Rough figures, taken from calculations and perturbed at random

Q: What does approximate DFT-HSE06 give for Ti migration by the interstitial mechanism in HfZrO4 in Pc (ordered ferroelectric, charge +4) (remark: The lowest form's or the saddle's largest moves, in the smaller cell and then in HSE06, add up to over 0.8 Å, so HSE06's value is less sure)?
A: The migration barrier (along [1 0 0]) is 2.78 eV.

Q: What does approximate DFT-HSE06 give for a complex of B on the C site and the F interstitial (B_C–F_i) in 4H-silicon carbide?
A: The transition level above valence band (0/-2) is 2.55 eV.

Q: What does approximate DFT-HSE06 give for a complex of Cd on the Ga site and the Li interstitial (Cd_Ga–Li_i) in wurtzite gallium nitride?
A: The binding energy (positive if they attract) (between neutral defects) is 3.49 eV.

Task: estimate the approximate DFT-HSE06 result for a complex of a substitutional N atom and a substitutional Si atom (N_C–Si_C) in carbon in No. 227.
Answer: transition level above valence band (0/-1) 3.79 eV

Q: What does approximate DFT-HSE06 give for S on O's site next to Sr on Hf's site in monoclinic HfO2 in P21/c (remark: the host may rearrange around Sr_Hf(0))?
A: The binding energy (positive if they attract) (between neutral defects) is 3.25 eV.

Task: estimate the approximate DFT-HSE06 result for a complex of C on the Al site and Ti on the Al site (C_Al–Ti_Al) in α-alumina (remark: C_Al–Ti_Al(0) has rearranged away from the named sites).
Answer: binding energy (positive if they attract) (C_Al(0) + Ti_Al(0) → C_Al–Ti_Al(0)) 1.09 eV

Task: estimate the approximate DFT-HSE06 result for Ga on Zn's site next to Zn on Ga's site in InGaZnO4 in P2/m (an ordered alloy).
Answer: binding energy (positive if they attract) (Ga_Zn(+1) + Zn_Ga(-1) → Ga_Zn–Zn_Ga(0)) 0.07 eV

Task: estimate the approximate DFT-HSE06 result for Au on Si's site next to Ga on Si's site in diamond cubic Si in Fd-3m.
Answer: transition level below conduction band (-1/-2) 0.06 eV

Task: estimate the approximate DFT-HSE06 result for a complex of Hf on the Si site and a native O interstitial (Hf_Si–O_i) in low quartz (silica) (remark: Hf_Si–O_i(+1) is lower with its parts further apart).
Answer: transition level above valence band (+2/+1) 0.94 eV

Q: What does approximate DFT-HSE06 give for a complex of C on the N site and Ga on the Al site (C_N–Ga_Al) in wurtzite aluminum nitride in No. 186?
A: The binding energy (positive if they attract) (C_N(+1) + Ga_Al(0) → C_N–Ga_Al(+1)) is 0.24 eV.